Formula	Symmetry	System	Theory	Remark	Result
amorphous Ba0.7Al0.3O1.15 on GaSb	-	-	ML-r2SCAN with hybrid band edges	a learned potential made the glass; this method failed a lab check	conduction-band offset ΔEc (Ba0.7Al0.3O1.15 relative to GaSb) 1.9 eV
Sb(0001)/ML PtSe2 junction	-	-	ML-r2SCAN+rVV10 with HSE06 band edges	this method failed a lab check	Schottky barrier to the conduction band 0.4 eV
Ra2InF7	P-1	-	ML-r²SCAN	-	estimated bandgap energy 5.7 eV
FeNb2O6	C2/c	(121) facet	ML-r²SCAN	-	E_surf 0.7 J m⁻²
CdZnSe2	Pmn2_1	H interstitial defect (H_i), Δμ at the growth limit of lowest defect ΔHf	ML-r2SCAN+rVV10 with HSE06 band edges	further charges may be stable	ΔHf (EF = E_VBM + Eg/2) 1.7 eV
La9Cd3Sb4P2S6	C2/m	-	ML-r2SCAN+rVV10	-	ΔHf -1.8 eV/atom
CuInS2	P-4m2	N atom occupying a S lattice site (NS), Δμ at the growth limit of lowest defect ΔHf	ML-r2SCAN with HSE06 band edges	further charges may be stable	ΔHf (EF = E_VBM + Eg/2) 2.7 eV
BaMg2Sb2	P-3m1	vacant Mg site (VMg)	ML-r2SCAN+rVV10 with HSE06 band edges	further charges may be stable	E(0/-1) - E_VBM 0.1 eV
Gd(GeF6)F	Imma	vacancy-mediated Gd self-diffusion, ion charge: 2, path: the easiest	ML-HSE06 on a learned potential's paths	-	activation energy for migration 2.6 eV
amorphous Ti0.42Si0.33Nb0.25O2.125	-	-	ML-r2SCAN+rVV10	a learned potential made the glass	Young's modulus E 77 GPa
Pb3BiNiNb3O13	P3_1	-	ML-r²SCAN	-	ε∞ 6.2
Cs3Na5PRhO8	I4mm	-	ML-r²SCAN	-	ε∞ 3.2
Rb6SrAlAs2P3	P2_1/m	(10-2) facet	ML-r2SCAN+rVV10	-	valence band maximum below the vacuum level 1.7 eV
BaRaBi2B2S8	P1	-	ML-r2SCAN+rVV10	without LO-TO splitting	highest-frequency Γ mode without LO–TO splitting 864 cm^-1
MnRhSe2	P-4m2	neutral vacant Mn site (VMn), Mn-rich growth conditions	ML-r²SCAN	-	defect formation energy 1.6 eV
NaSrBiO3	P2_1/c	neutral vacant O site (VO), O-rich growth conditions	ML-r²SCAN	-	defect formation energy 3.7 eV
PdTe2/ML BiOI junction	-	-	ML-r2SCAN+rVV10	-	unrelaxed W_sep 0.2 J m⁻²
A-site-ordered perovskite CaCu3Ru4O12	-	-	ML-r²SCAN	-	modulus of rigidity (G) 94 GPa
Rb3Ca3I9Br8	P4mm	-	ML-r2SCAN+rVV10	-	estimated bandgap energy 1.2 eV
Na3YI2Br4	P2_1/c	-	ML-r²SCAN	without LO-TO splitting	highest-frequency Γ mode without LO–TO splitting 209 cm^-1
Mg	I4_1/amd	dilute Pd impurity	ML-r²SCAN	-	ΔH_sol (elemental solute reference) -1.3 eV
AgMgGaF6	C2/c	-	ML-r2SCAN and HSE06	-	static εr 5.7
Mn2Rh2Co	I4/mmm	-	ML-r²SCAN	-	intraband plasma frequency 4.1 eV
SrCaMg2	Fm-3m	-	ML-r²SCAN	-	incompressibility 23 GPa